Source of all values: a machine-learned model estimating the named method's output, not calculations or measurements. Some random noise has been added.

In the case of the Al(001)/HfSi2(111) (C49 structure) interface with 9.2 N atoms per square nanometre (remark: this method has passed no lab check, and failed one on pairs that react), the film-substrate work of separation (including relaxation, with the impurity remaining on the surface where it is more stable) from ML-r2SCAN+rVV10 is about 1.43 J/m2.
Q: What is the ML-r2SCAN+rVV10 film-substrate work of separation (including relaxation, with the impurity remaining on the surface where it is more stable) for γ-LiAlO2-type LiAlO2(100) covered first with 1.0e15 atoms/cm² of Si and then with NiAl(110) (remark: this method failed a lab check: a work of adhesion's change between two substrates)? A: 0.7 J/m².
In this work, the work of separation (relaxed separated slabs minus the joined interface, per unit area, with the impurity on its preferred side) for the W(110)/α-cristobalite-type SiO2(111) interface after the addition of 2.9e14 P atoms per square centimetre (remark: not checked against measurements) at the ML-r2SCAN level is 0.0 J/m².
This section concerns baddeleyite-type HfO2(-111) covered first with S impurities at 2.3e14 cm⁻² and then with Cr(110) (remark: this method failed a lab check: a work of adhesion's change between two substrates), whose relaxed film-substrate work of separation in ML-r2SCAN+rVV10 is 1.1 J/m².
Applied to an overlayer of Ce(001) on Zr-ended ZrB2(0001) (aluminium diboride structure) with Mn at 1/2 monolayer coverage at the buried interface (remark: this method has passed no lab check, and failed one on pairs that react), ML-r2SCAN+rVV10 gives the work of separation (relaxed, with the impurity staying on whichever surface gives the lower energy) as 3.24 J/m².
Method: ML-r2SCAN; property: relaxed separation energy per unit area; structure: an overlayer of Zn(0001) on CrB-type TaB(111) with 8.6 atoms of Si per square nanometre at the buried interface (remark: not checked against measurements); value: 0.95 J/m2.
ML-r2SCAN puts the work of adhesion (energy per area to part the interface into relaxed surfaces, leaving the impurity where the energy is lower) for an interface holding 3.4e14 atoms/cm² of F between Nb(110) and anti-CdI2-type Ta2C(01-11) (remark: not checked against measurements) at 2.21 J/m².
Question: For Ti-ended Ti5Si3(10-11) (Mn5Si3 structure) covered first with S at an areal density of 6.6 nm^-2 and then with TiAl(101) (remark: not checked against measurements), what is the relaxed work of separation (impurity left on the energetically preferred surface) in ML-r2SCAN? Answer: 1.54 J/m2.
The ML-r2SCAN+rVV10 result for the relaxed separation work of a film of Au(111) on fluorite-type SrF2(111) with an amount of H equivalent to 1/2 ML at the interface (remark: this method failed a lab check: a work of adhesion's change between two substrates) is about 0.4 J/m².
The ML-r2SCAN+rVV10 result for the work of separation (relaxed separated slabs minus the joined interface, per unit area, with the impurity on its preferred side) of CoAl(110) deposited over 3.0 atoms of B per square nanometre on ZrO2(-111) (baddeleyite structure) (remark: this method failed a lab check: a work of adhesion's change between two substrates) is 1.2 J/m2.
Our ML-r2SCAN+rVV10 estimate of the work of separation (relaxed, with the impurity staying on whichever surface gives the lower energy) for a layer of Ti(0001) on a substrate of TeO2(101) (paratellurite structure) with 3/4 ML of S sandwiched between them (remark: this method failed a lab check: a work of adhesion's change between two substrates) is 1.30 J/m².
Property: impurity-modified work of separation; system: Pd(111) in contact with PdCoO2(01-12) (delafossite structure) across an interface containing O at 1/2 monolayer coverage (remark: not checked against measurements); ML-r2SCAN value: 1.01 J/m².
